Learned estimates of DFT results for real and hypothetical materials

We ran ML-hybrid DFT (HSE06) on monoclinic CuSe₄Y₂ (space group P2₁/m, monoclinic) and found that its estimated E_gap is 0.00 eV.
We ran ML-hybrid DFT (HSE06) on cubic ordered In₀.₀₆₂₅Al₀.₉₃₇₅N (space group I4̄3m, cubic) and found that its estimated E_gap is 4.75 eV.
When tetragonal MgNSbTh (space group P4/nmm, tetragonal) is calculated with ML-DD-RSH-CAM with spin-orbit coupling, the estimated E_gap is 0.98 eV.
When K3Pu3PbSe8 (space group R-3m) is calculated with ML-hybrid DFT (HSE06), the estimated E_gap is 0.16 eV.
We ran ML-hybrid DFT (HSE06) on monoclinic Br₃FMn₂ (space group C2/m, monoclinic) and found that its estimated E_gap is 4.31 eV.
When rhombohedral Ca₄Sc₃Se₈Y (space group R3̄m, rhombohedral) is calculated with ML-hybrid DFT (HSE06), the estimated E_gap is 0.00 eV.
When K3VO4 (space group I-42m) is calculated with ML-hybrid DFT (HSE06), the estimated E_gap is 5.38 eV.
We ran ML-hybrid DFT (HSE06) on monoclinic O₄Tl₅Y (space group C2/m, monoclinic) and found that its estimated E_gap is 0.87 eV.
We ran ML-hybrid DFT (HSE06) on triclinic C₇H₁₇Cl₂F₃N₂O₄Pt (space group P1̄, triclinic) and found that its estimated E_gap is 4.34 eV.
We ran ML-hybrid DFT (HSE06) on triclinic C₁₀H₈N₂O₄S (space group P1̄, triclinic) and found that its estimated E_gap is 3.01 eV.
When rhombohedral Cl₁₈Fr₂Li₃Po₃Rb (space group R3, rhombohedral) is calculated with ML-hybrid DFT (HSE06), the estimated E_gap is 4.20 eV.
We ran ML-hybrid DFT (HSE06) on Mg2BN2F (space group C2/c) and found that its estimated E_gap is 4.41 eV.
When Rb2Mg3H8 (space group C2/m) is calculated with ML-hybrid DFT (HSE06), the estimated E_gap is 4.26 eV.
We ran ML-hybrid DFT (HSE06) on orthorhombic AgCo₂CuF₈ (space group Cmmm, orthorhombic) and found that its estimated E_gap is 0.23 eV.
We ran ML-hybrid DFT (HSE06) on monoclinic Br₂H₁₄MnN₂O₄Se₆ (space group P2₁, monoclinic) and found that its estimated E_gap is 3.10 eV.
We ran ML-GW (G0W0@r2SCAN) on triclinic Ba₃S₄Se₄ThV (space group P1̄, triclinic) and found that its estimated E_gap is 2.03 eV.
When monoclinic Cl₅Cs₄I₄LiTc (space group C2/m, monoclinic) is calculated with ML-hybrid DFT (HSE06), the estimated E_gap is 2.52 eV.
We ran ML-hybrid DFT (HSE06) on orthorhombic Al₃PSe₃ (space group Cmc2₁, orthorhombic) and found that its estimated E_gap is 2.49 eV.
When orthorhombic CuP₃Si₂ (space group Imm2, orthorhombic) is calculated with ML-hybrid DFT (HSE06), the estimated E_gap is 0.14 eV.
We ran ML-hybrid DFT (HSE06) on Ho2ErH9O9 (space group P-43m) (remark: 4f levels left out) and found that its estimated E_gap is 6.03 eV.
When monoclinic Cs₄Ge₃S₇Te₂ (space group C2, monoclinic) is calculated with ML-G0W0 with spin-orbit coupling, the estimated E_gap is 3.29 eV.
We ran an ML model of an optimally tuned hybrid with spin-orbit coupling on trigonal AsPSnZn (space group P3̄1c, trigonal) and found that its estimated E_gap is 0.62 eV.
We ran ML-G0W0 with spin-orbit coupling on tetragonal HgS₃Zn₂ (space group P4₁22, tetragonal) and found that its estimated E_gap is 2.18 eV.
When triclinic CuIr₆O₃₆V₁₇ (space group P1, triclinic) is calculated with ML-hybrid DFT (HSE06), the estimated E_gap is 1.21 eV.